Calculated results with some random noise added

1. zinc-blende SiGe, Sn at the Ge position neighboring a Si vacancy defect (Sn_Ge–Vac_Si), an ordered alloy: approximate DFT-HSE06 (−/2−) CTL above the VBM -0.14 eV
2. germanium, As substitutional neighboring a Si substitutional (As_Ge–Si_Ge): approximate DFT-HSE06 binding energy Eb (neutral pair from neutral constituents, positive if bound) -0.37 eV
3. zinc monoxide, Ga_i migration, triply positive: approximate DFT-r2SCAN (remark: In r2SCAN a form with the displaced host atom further from the guest, or the host further rearranged, lies up to 0.3 eV below the lowest compact form) (0 0 1) in-plane migration barrier 1.49 eV
4. baddeleyite-type hafnium(IV) oxide, Si at the Hf position neighboring an interstitial F atom (Si_Hf–F_i): approximate DFT-HSE06 (remark: Si_Hf–F_i can rearrange into a lower defect; F_i can rearrange into a lower defect) binding energy Eb ((Si_Hf–F_i)′ from Si_Hf^× + F_i′, positive if bound) 0.63 eV
5. cubic scandium sesquioxide, Si at the Sc position neighboring Zr at the Sc position (Si_Sc–Zr_Sc): approximate DFT-HSE06 binding energy Eb (neutral pair from neutral constituents, positive if bound) 0.92 eV
6. Y2O3 (Ia-3), Be migration by the vacancy mechanism, bixbyite, on Y's site, paired with a vacancy of Y, charge -4: approximate DFT-r2SCAN (remark: The guest and the vacancy have formal charges of one sign, so they may repel, and be kept together only by the definition) migration barrier for 3D diffusion 2.74 eV
7. 4H-SiC (P63mc), S on C's site next to vanadium (V, which isn't a vacancy) on Si's site: approximate DFT-HSE06 binding energy Eb ((S_C–vanadium_Si)^•• from S_C^•• + vanadium_Si^×, positive if bound) 1.14 eV
8. HfSiO4 (I41/amd), P on Si's site next to a vacancy of O: approximate DFT-HSE06 (3+/+) CTL above the VBM 2.09 eV
9. hexagonal lanthanum sesquioxide, W_i migration, net charge +6: approximate DFT-r2SCAN (0 0 1) in-plane migration barrier 1.64 eV
10. α-Al2O3 (R-3c), Mg on Al's site next to Zn on Al's site: approximate DFT-HSE06 acceptor ionization energy (0/−) 0.85 eV
11. aluminium nitride, Be at the Al position neighboring Si at the Al position (Be_Al–Si_Al): approximate DFT-HSE06 binding energy Eb ((Be_Al–Si_Al)^• from Be_Al^× + Si_Al^•, positive if bound) -0.53 eV
12. wurtzite beryllium monoxide, B at the Be position neighboring a Be vacancy defect (B_Be–Vac_Be): approximate DFT-HSE06 (remark: some electrons of B_Be–v_Be(-5) may be the host's own; B_Be–v_Be(-5) may not be converged) binding energy Eb ((B_Be–Vac_Be)′′′′′ from B_Be′′′ + Vac_Be′′, positive if bound) -2.35 eV